Estimates, from a fitted model

For each compound: ML-estimated band gap E_g [eV]; ML-estimated T_m [K]; ML-estimated total thermal conductivity [W/(m K)]; ML-estimated static dielectric constant ε(0)
Al0.9Ga0.1HO2, 7.41, 1400, 6.6, 9
Co0.9Zn0.1H2O2, 3.29, 880, 3.9, 10
TlNbTe0.05Se2.95, 0.58, 1100, 0.53, 34
ZrSe1.55Te0.45, 0.63, 1600, 3.2, 39
TmMg3TlS5, 2.69, 1600, 1.4, 18
InAu2Se4Br, 1.11, 820, 0.9, 15
ScTl3Ge2S7, 2.04, 1000, 0.61, 27
MnSe9, 1.65, 560, 1.3, 11
Cs2SrGeS4, 3.65, 1300, 0.80, 9
Zn0.32Mg0.68Ga2O4, 4.96, 2000, 8, 10
K0.03ScN0.97, 1.33, 3100, 20, 43
H2SeNF5, 4.86, 320, 1.0, 4.4
Al0.85Ga0.15As0.37Sb0.63, 1.51, 1300, 9, 12
Ag4TeSe4.75S0.25, 0.93, 730, 2.1, 20
IOIr, 1.43, 1200, 7.2, 9
La4As2Se3, 0.95, 2000, 1.6, 20